Output of a DFT surrogate for possibly hypothetical materials (not first-principles results):

Q: What does ML-r2SCAN+rVV10 give for MgSe14Si2Y6 [Pna2_1, No. 33]?
A: The effective mass of electrons is 1.24 m_0.

Task: estimate the ML-r2SCAN+rVV10 result for C14H18F2N6O6 [P-1].
Answer: effective mass of electrons 6.9 m_0

Q: What does ML-r²SCAN give for AuBaS3Ti [Cm, No. 8]?
A: The effective mass of electrons is 1.61 m_0.

Task: estimate the ML-r2SCAN+rVV10 result for O9S2Zn3Zr [P2_1, No. 4].
Answer: effective mass of electrons 2.8 m_0

Task: estimate the ML-r2SCAN+rVV10 result for LiPa2Rb2Se6TeTl3 [C2/m, No. 12].
Answer: effective mass of electrons 8.3 m_0

Task: estimate the ML-r²SCAN result for FrBiF6 [R-3].
Answer: effective mass of electrons 1.26 m_0

Task: estimate the ML-r²SCAN result for O14P4Sn3Sr [P2_1/c, No. 14].
Answer: effective mass of electrons 2.30 m_0

Q: What does ML-r2SCAN+U give for PbSn(PO4)2 [C2/m]?
A: The effective mass of electrons is 0.77 m_0.

Q: What does ML-r²SCAN give for BaO5Pt2 [P-3m1, No. 164]?
A: The effective mass of electrons is 2.49 m_0.

Task: estimate the ML-r2SCAN+U result for Al3F5O [P-62m, No. 189].
Answer: effective mass of electrons 0.71 m_0

Q: What does ML-r²SCAN give for Ca3CeH13La [Immm, No. 71]?
A: The effective mass of electrons is 15.2 m_0.

Task: estimate the ML-r2SCAN+rVV10 result for Cu2MgS2 [P-3m1, No. 164].
Answer: effective mass of electrons 0.214 m_0

Task: estimate the ML-r2SCAN+rVV10 result for I6Mg2Sn [P-31m, No. 162].
Answer: effective mass of electrons 0.72 m_0

Q: What does ML-r²SCAN give for BaO9Sn3Sr2 [P-1, No. 2]?
A: The effective mass of electrons is 0.34 m_0.

Q: What does ML-r²SCAN give for H7Si2Sr2 [R3, No. 146]?
A: The effective mass of electrons is 0.81 m_0.

Task: estimate the ML-r²SCAN result for alpha-GeO8P2Sr.
Answer: effective mass of electrons 0.63 m_0

Task: estimate the ML-r2SCAN+U result for As2O4Sr [C222_1, No. 20].
Answer: effective mass of electrons 1.49 m_0

Q: What does ML-r²SCAN give for Tl6Ge2O7 [P-3]?
A: The effective mass of electrons is 0.47 m_0.

Q: What does ML-r2SCAN+rVV10 give for O7Zr3 [P2_1/c, No. 14]?
A: The effective mass of electrons is 2.14 m_0.

Task: estimate the ML-r²SCAN result for AlAs2NaO7 [R-3, No. 148].
Answer: effective mass of electrons 0.47 m_0

Q: What does ML-r²SCAN give for tantalum oxyphosphate (TaO(PO4)) [Cmmm, No. 65]?
A: The effective mass of electrons is 0.93 m_0.

Q: What does ML-r2SCAN+U give for Ba3MnO9Ti2 [P6_3mc, No. 186]?
A: The effective mass of electrons is 8.6 m_0.

Task: estimate the ML-r²SCAN result for Ag2CaO5Y2 [Immm, No. 71].
Answer: effective mass of electrons 0.61 m_0

Q: What does ML-r2SCAN+rVV10 give for Ba2PSbSn [P2_1/m, No. 11]?
A: The effective mass of electrons is 0.231 m_0.